Ta4V4CuNi2Mo3 in Pmma, no. 51 / ML-r²SCAN / real dielectric function ε1(633 nm) -4
Sc4FeAu in C2/c, no. 15 / ML-r²SCAN / real dielectric function ε1(633 nm) -1
SrCuNiP2 in I-4m2, no. 119 / ML-r²SCAN / real dielectric function ε1(633 nm) 2
Mn12PbGe3 in Pmmm, no. 47 / ML-r²SCAN / real dielectric function ε1(633 nm) 2